Approximate values from a learned model for known or invented materials

monoclinic Sr3Sn4P6 (space group P21/m, no. 11), (1 0 -1) face, from the bulk band edges
functional: ML-r2SCAN
ionization energy: 3.68 eV

orthorhombic Na2PdS2 (space group Immm, no. 71), (0 0 1) face, from the bulk band edges
functional: ML-HSE06
ionization energy: 3.85 eV

Mg2SnO4 (space group Pnma), (010) surface, from the bulk band edges
functional: ML-HSE06
ionization energy: 7.78 eV

orthorhombic Na2RuNbO6 (space group I212121, no. 24), (1 0 0) face, from the bulk band edges
functional: ML-HSE06
ionization energy: 6.67 eV

orthorhombic calcium orthosilicate (space group Pbca, no. 61), (0 0 1) face, from the bulk band edges
functional: ML-HSE06
ionization energy: 5.60 eV

monoclinic zinc pyrovanadate (space group P21/c, no. 14), (1 0 0) face, from the bulk band edges
functional: ML-HSE06
ionization energy: 9.06 eV

monoclinic Sr3AlWN5 (space group P21, no. 4), (0 0 1) face, from the bulk band edges
functional: ML-r2SCAN
ionization energy: 3.23 eV

hexagonal RbGaO2 (space group P63/mmc, no. 194), (10-11) face, from the bulk band edges
functional: ML-HSE06
ionization energy: 4.45 eV